BaGa2O4 (Fd-3m) by ML-r2SCAN, quasi-harmonic to first order -> r²SCAN orientation-averaged coefficient of linear thermal expansion at 300 K 9.8 ×10⁻⁶ K⁻¹
Ca$_3$CuGe$_3$ (C2/m, No. 12) by ML-DFT-r2SCAN -> direction-averaged coefficient of linear thermal expansion (CLTE) at 300 K 15.5 ×10⁻⁶ K⁻¹
Al4TaNb3O16 (P2) by ML-r2SCAN, quasi-harmonic to first order -> r²SCAN orientation-averaged coefficient of linear thermal expansion at 300 K 5.5 ×10⁻⁶ K⁻¹
Ca$_2$YGe$_4$ (Immm, No. 71) by ML-r2SCAN, quasi-harmonic to first order -> r²SCAN orientation-averaged coefficient of linear thermal expansion at 300 K 16.5 ×10⁻⁶ K⁻¹